Machine-learning estimates, not calculations

crystal; method; remark; work of separation [J/m²]
ZrMo2(110) on top of LaTaO4(100); ML-estimated r2SCAN+rVV10; this method failed a lab check: work of separation; 2
KAuO2(010) on top of Rb2P3(111); ML-estimated r2SCAN+rVV10; -; 0.3
film of Zr(0001) on V-terminated V3Si(111); ML-estimated r2SCAN+rVV10; this method has passed no lab check, and failed one on pairs that react; 4.1
film of CuPd(110) on Zr-terminated CaZrO3(010); ML-estimated r2SCAN+rVV10; this method failed a lab check: a work of adhesion's change between two substrates; 1.4
Cu(110) on top of TbZn(110); ML-estimated r2SCAN+rVV10; -; 2.9
FeAl6(001) on top of SrTa2O6(101); ML-estimated r2SCAN+rVV10; this method failed a lab check: work of separation; 1.1
ZnSiAs2(100) on top of CaGeN2(001); ML-estimated r2SCAN+rVV10; -; 1.4
film of Cu(111) on Li3PO4(110); ML-estimated r2SCAN+rVV10; this method failed a lab check: a work of adhesion's change between two substrates; 0.5
film of Os(0001) on B-terminated ReB2(0001); ML-estimated r2SCAN+rVV10; this method has passed no lab check, and failed one on pairs that react; 4.6
Au(001) on SiC(110) (zinc blende structure); ML-estimated r2SCAN+rVV10; this method failed its lab check; 2.4
NaLuS2(10-14) on top of perovskite CaSnO3(100); ML-estimated r2SCAN+rVV10; -; 1.1
P21/m TaSe3(10-1) on Imm2 Cu2SnTe3(010); ML-estimated r2SCAN+rVV10; -; 0.2
LaMg3(100) on top of Hf5Ge3(10-10); ML-estimated r2SCAN+rVV10; -; 2.4
CuAlSe2(110) on top of TlCl(110); ML-estimated r2SCAN+rVV10; -; 0.6
YGe3(010) on top of AlInN2(110) [wurtzite (10-10)]; ML-estimated r2SCAN+rVV10; this method failed a lab check: work of separation; 2.1
film of Mg(0001) on Al-terminated V2AlC(0001); ML-estimated r2SCAN+rVV10; this method has passed no lab check, and failed one on pairs that react; 1.7